These calculated values have been blurred a little, so none is exact

[approximate HSE06] baddeleyite-type HfO2, S on the O sublattice directly beside a single N atom replacing O (remark: N_O–S_O(+5) may not be converged; the host may rearrange around N_O(+3); a level of N_O–S_O may be missing): binding energy of the pair in charge state +5 = 2.04 eV
[approximate HSE06 hybrid DFT] 4H-CSi, boron-on-carbon substitution complexed with a vanadium-on-silicon substitution: E_CBM - E(1-/0) = 0.95 eV